# Predictions of a model fitted to DFT for known or invented materials (not calculations)

With ML-r2SCAN+rVV10, we obtain for TbNiBi in F-43m (remark: without LO-TO splitting) a top optical phonon of 163 cm⁻¹. With ML-r2SCAN meta-GGA, we obtain for the (01-12) facet of Zr3Tc2Pt in P-3m1 a work function of 4.16 eV. With ML-r2SCAN meta-GGA, we obtain for Fr2MoO4 in Fd-3m an electronic permittivity by r2SCAN of 2.92. With ML-r2SCAN+rVV10 with HSE06 band edges, we obtain for an Ag(001) coating on NaTaO3(001) (orthorhombic perovskite structure) an electron barrier of 0.21 eV. With ML-HSE06 hybrid DFT, we obtain for the (100) facet of Ca3AlHO4 in I4/mcm (from the bulk band edges) an ionization potential of 4.02 eV. Calculations on an Al_{Te} center in InAl4Te7 in Pmn21 with ML-r2SCAN+rVV10 with HSE06 band edges (remark: further charges may be stable) yield a transition level above valence band (0/-1) of 0.88 eV. Calculations on the ScGa/Si(110) interface, with segregated Mg with ML-r2SCAN meta-GGA yield an interface energy of 0.18 J/m². Calculations on the F-43m AlP(110)/Pbca HfO2(010) heterointerface with ML-r2SCAN+rVV10 with HSE06 band edges yield a valence offset (film less substrate) of 3.26 eV. Calculations on Zn4Fe3O10 in I4/mmm with ML-r2SCAN+U yield a shear modulus of 67 GPa. Calculations on a Va_{Ge} center in Cu16Zn7GeSi8Te16S16 in P2 with ML-HSE06 hybrid DFT (remark: further charges may be stable) yield a transition level above valence band (+1/0) of 0.15 eV. Calculations on a Sc atom occupying a Hg lattice site in HgCdTeSe in R3m, rhombohedral with ML-HSE06 hybrid DFT (remark: further charges may be stable) yield a transition level above valence band (+1/0) of 0.36 eV. Calculations on Pb2ScRuO6 in P21/c (temperature: 300 K) with ML-r2SCAN meta-GGA yield an isotopically pure lattice thermal conductivity of 1.94 W/(m K). With ML-r2SCAN+rVV10 with HSE06 band edges, we obtain for I41/amd Sn(100) on P63/mmc GaSe(0001) (remark: this method failed a lab check) an electron barrier of 0.53 eV. With ML-r2SCAN+rVV10 with HSE06 band edges, we obtain for P4mm PbTiO3(100) on P63/mmc BN(0001) a valence offset (film less substrate) of 0.76 eV. With ML-r2SCAN meta-GGA, we obtain for the (001) facet of Hf3Ni4As4 in I-42m (from the bulk band edges) an ionization potential of 4.71 eV. With ML-r2SCAN+rVV10, we obtain for a-Zn10Ag4Se63S23 (at.%) (remark: a learned potential made the glass) a formation energy of -0.02 eV/atom. With ML-r2SCAN meta-GGA, we obtain for (Sm,Po)O_x-inserted amorphous SiO2/HfO2 (inserted cations: 50% Sm, 50% Po) (remark: a learned potential made the glass; this method failed a lab check; the HfO2 is largely crystalline) a threshold shift of -0.746 V. Calculations on V2CrAg in P4/mmm with ML-r2SCAN meta-GGA yield a plasma frequency of 3.35 eV. Calculations on the (10-14) facet of YSc2Nb3C6 in R-3m with ML-r2SCAN meta-GGA yield a work function of 3.84 eV. Calculations on Rh3Pd/amorphous HfO2, with 7 interfacial O atoms per nm² with ML-r2SCAN meta-GGA (remark: a learned potential made the glass) yield a unrelaxed work of separation of 1.84 J/m². Calculations on Ni5In4 in C2/m with ML-r2SCAN meta-GGA yield a bulk modulus of 127 GPa. With ML-r2SCAN meta-GGA, we obtain for La6Sc12In10Co2Sn3 in P-4 a predicted band gap of 0.00 eV. Calculations on K3PbBr8 in C2/m with ML-r2SCAN+U+rVV10 yield a predicted band gap of 0.26 eV. With ML-r2SCAN meta-GGA, we obtain for MgGe2C in Cmcm an energy of formation of 0.10 eV per atom.